Predictions of a model fitted to DFT for known or invented materials

Task: estimate the ML model of the study of a defect (r²SCAN, against HSE06's band edges) result for interstitial H in BeGeTe2 (space group P41212) (remark: further charges may be stable).
Answer: defect's formation energy in mid-gap, under the growth that favours it 1.29 eV

Q: What does ML-r²SCAN with HSE06 band edges give for interstitial lithium (Li_i) in tetragonal Sn2PtRuTa2 (space group #122) (optimal growth conditions for forming the defect) (remark: further charges may be stable)?
A: The formation energy with Fermi level in mid gap is 0.95 eV.

Q: What does ML-r²SCAN with HSE06 band edges give for a lithium-on-cadmium antisite defect (Li_Cd) in monoclinic CdLi4Si2Se7 (space group #9) (optimal growth conditions for forming the defect) (remark: further charges may be stable)?
A: The formation energy with Fermi level in mid gap is -0.14 eV.

Task: estimate the ML-r²SCAN with HSE06 band edges result for a copper-on-lanthanum antisite defect (Cu_La) in monoclinic CuLaO2 (space group #14) (optimal growth conditions for forming the defect) (remark: further charges may be stable).
Answer: formation energy with Fermi level in mid gap 0.66 eV

Q: What does ML-r²SCAN+rVV10 with HSE06 band edges give for interstitial hydrogen (H_i) in cubic BeCd3Te4 (space group #215) (optimal growth conditions for forming the defect) (remark: further charges may be stable)?
A: The formation energy with Fermi level in mid gap is 1.88 eV.

Q: What does ML-r²SCAN+rVV10 with HSE06 band edges give for substitutional indium on the sulfur site (In_S) in cubic NbAg3S4 (space group #215) (optimal growth conditions for forming the defect) (remark: further charges may be stable)?
A: The formation energy with Fermi level in mid gap is 3.94 eV.

Task: estimate the ML-r²SCAN+rVV10 with HSE06 band edges result for substitutional fluorine on the tellurium site (F_Te) in monoclinic ordered AgAlTe1.5S0.5 (space group #5) (optimal growth conditions for forming the defect) (remark: further charges may be stable).
Answer: formation energy with Fermi level in mid gap 2.15 eV

Task: estimate the ML-r²SCAN+rVV10 with HSE06 band edges result for a selenium monovacancy (V_Se) in orthorhombic SnPrNaSe3 (space group #71) (optimal growth conditions for forming the defect) (remark: further charges may be stable).
Answer: formation energy with Fermi level in mid gap 1.87 eV

Task: estimate the ML-r²SCAN with HSE06 band edges result for interstitial sulfur (S_i) in tetragonal Ba4P2S (space group #122) (optimal growth conditions for forming the defect) (remark: further charges may be stable).
Answer: formation energy with Fermi level in mid gap 1.43 eV

Task: estimate the ML-r²SCAN with HSE06 band edges result for I on S's site in GaAuS3 (space group Pnma) (in the growth that favours it most) (remark: further charges may be stable).
Answer: formation energy with Fermi level in mid gap 1.49 eV

Task: estimate the ML-r²SCAN with HSE06 band edges result for substitutional iron on the zinc site (Fe_Zn) in tetragonal ZnSrAsF (space group #129) (optimal growth conditions for forming the defect) (remark: further charges may be stable).
Answer: formation energy with Fermi level in mid gap 0.30 eV

Task: estimate the ML-r²SCAN+rVV10 with HSE06 band edges result for O vacancy in POF (space group Pnma) (in the growth that favours it most) (remark: further charges may be stable).
Answer: formation energy with Fermi level in mid gap 1.39 eV

Q: What does ML-r²SCAN with HSE06 band edges give for a boron-on-sulfur antisite defect (B_S) in chalcopyrite CuBS2 (optimal growth conditions for forming the defect) (remark: further charges may be stable)?
A: The formation energy with Fermi level in mid gap is 2.57 eV.

Q: What does an ML model of the study of a defect (r²SCAN, against HSE06's band edges, with one trapped carrier's self-interaction removed) give for Zn on Y's site in Y2Ge2O7 (space group Fd-3m) (remark: further charges may be stable)?
A: The defect's formation energy in mid-gap, under the growth that favours it is 0.38 eV.

Q: What does ML-r²SCAN+rVV10 with HSE06 band edges give for Ga on Te's site in Te2O3F2 (space group P-1) (in the growth that favours it most) (remark: further charges may be stable)?
A: The formation energy with Fermi level in mid gap is 1.89 eV.

Q: What does ML-r²SCAN with HSE06 band edges give for interstitial indium (In_i) in hexagonal SrIn6Si10Bi2O33 (space group #176) (optimal growth conditions for forming the defect) (remark: further charges may be stable)?
A: The formation energy with Fermi level in mid gap is 2.52 eV.